Estimated by a model fitted to DFT

| crystal | space group | case | method | remark | result |
|---|---|---|---|---|---|
| monoclinic ZrO2 | - | La on Zr's site next to Mn on Zr's site | surrogate HSE06 | shallow levels aren't counted | distance of the -2/-3 level below the conduction band 2.02 eV |
| θ-Al2O3 | - | single Al interstitial as a nearest neighbour of an interstitial K atom | ML-estimated HSE06 | shallow levels aren't counted | E_C − ε(+4/+2) 2.64 eV |
| beta-Ga2O3 | C2/m | complex of Si substituting for Ga and a Cl interstitial | ML-predicted HSE06 | shallow levels aren't counted | ε(+1/0) measured down from the conduction band edge 1.04 eV |
| zinc-blende GaAs | - | manganese on the gallium site beside hafnium replacing a gallium atom | ML-HSE06 | shallow levels aren't counted | +1/0 level below the conduction band minimum 1.22 eV |